Estimates from a network trained on simulations for materials that may not exist (not first-principles results).

Sr2H4As3 in I-4m2
functional: ML-r²SCAN
ħω_p: 2.4 eV